Estimates for ideal, clean interfaces

1. cubic ScPt (110)/cubic ZnGa2O4 (110): surrogate r2SCAN+rVV10 (remark: this method failed a lab check: work of separation) work of separation 3 J/m²
2. hexagonal Ru (0001)/L21 Co2FeGa (111): surrogate r2SCAN+rVV10 work of separation 4.82 J/m²
3. Bi(0001) on LiGaO2(100) (β-NaFeO2 structure): surrogate r2SCAN+rVV10 (remark: this method failed a lab check: a work of adhesion's change between two substrates) work of separation 0.62 J/m²
4. kagome CoSn (10-10)/monoclinic TaTe2 (20-1): surrogate r2SCAN+rVV10 work of separation 1.13 J/m²
5. rhombohedral InF3 (0001)/orthorhombic Si2N2O (010): surrogate r2SCAN+rVV10 work of separation 1.76 J/m²
6. cubic CoSi2 (110)/C-type Gd2O3 (110): surrogate r2SCAN+rVV10 (remark: this method failed a lab check: work of separation) work of separation 1.55 J/m²
7. monoclinic HfO2 (111)/tetragonal Pr2O2Te (101): surrogate r2SCAN+rVV10 work of separation 0.77 J/m²
8. rhombohedral Ni3Se2 (10-11)/trigonal CaMg2N2 (0001): surrogate r2SCAN+rVV10 (remark: this method failed a lab check: work of separation) work of separation 1.03 J/m²
9. fcc Pt (111)/orthorhombic Ta3S2 (010): surrogate r2SCAN+rVV10 work of separation 1.46 J/m²
10. trigonal Co2AlSi2 (0001)/hexagonal YCu5 (10-10): surrogate r2SCAN+rVV10 work of separation 3.19 J/m²
11. cubic Laves phase NdPt2 (111)/hexagonal Re (0001): surrogate r2SCAN+rVV10 work of separation 3.98 J/m²
12. PbFCl-type LaSF (001)/orthorhombic Sr2Nb2O7 (010): surrogate r2SCAN+rVV10 work of separation 0.46 J/m²